At the ML-r²SCAN level, tetragonal CuPb₂Sr₂ (100) (P4bm) shows a work function of 3.13 eV.

At the ML-r²SCAN level, tetragonal CFe₁₄La₂ (P4₂) shows a plasma frequency of 2.31 eV.

At the ML-r2SCAN+rVV10 level, triclinic Bi₁₁F₂₄O₆Tl (P1) shows a formation energy of -2.33 eV per atom.

According to ML-r2SCAN with hybrid band edges, SiGe with an a-Ta₀.₉Ti₀.₁O₂.₄₅ overlayer (remark: a learned potential made the glass; this method failed a lab check) has an electron barrier of 0.88 eV.